Every entry in this file is a machine-learned estimate of what the listed functional would return, not a calculated or measured result. Some random noise has been added.

The predicted overall binding energy for a vacancy with one Sb and one Se on neighbouring lattice sites in germanium (remark: all defects neutral), using surrogate HSE06, is 4.1 eV.
Surrogate HSE06 puts the pair binding strength (energy by which the neutral pair lies below its separate neutral constituents) for a defect pair in rhombohedral LaAlO3 with Li at an interstitial site next to interstitial Pt at 1.16 eV.
Q: What is the surrogate r2SCAN bulk-to-interface segregation energy for S on the Ge sublattice at the interface between Zr5Ge3 and Ge(111) (remark: an idealized interface)? A: -3.5 eV.
Surrogate r2SCAN | Rh(111) on Li3PO4(110) (lithiophosphate structure) with Cl at a dose of 2.6e14 cm^-2 trapped beneath the film (remark: not checked against measurements) | work of separation (relaxed, with the impurity staying on whichever surface gives the lower energy) | 0.1 J/m²
We report the surrogate r2SCAN+rVV10 work of separation after relaxation for a film of Al(001) on rock salt-type HfC(110) with 8.8 C atoms per square nanometre at the interface (remark: this method has passed no lab check, and failed one on pairs that react) as 1.99 J/m².
Q: What is the surrogate r2SCAN+rVV10 work of separation for the Sn(100)/Ta-ended ε-Fe2N-type Ta2N(0001) interface with 8.3e14 atoms/cm² of Si (remark: this method has passed no lab check, and failed one on pairs that react)? A: 1.8 J/m2.
